Surrogate-model predictions

When As substituting for N next to Sn in place of one Al atom in wurtzite AlN (space group P63mc) is calculated with surrogate HSE06 (remark: shallow levels aren't counted), the +4/+3 transition level relative to the CBM (downward) is 5.56 eV. We ran ML-HSE06 on the Be_i defect immediately neighbouring Ta occupying one Ti site in rutile (TiO2) and found that its binding energy with pair and constituents neutral is 0.04 eV. We ran estimated r2SCAN on mobile interstitial P in the +3 charge state in orthorhombic Si2N2O and found that its kinetic barrier to long-range diffusion is 1.41 eV. We ran ML-predicted HSE06 on a W atom occupying a Hf site next to a Cu atom at an interstitial site in monoclinic HfO2 and found that its binding energy for W_Hf(0) + Cu_i(+1) → W_Hf–Cu_i(+1) is 0.39 eV.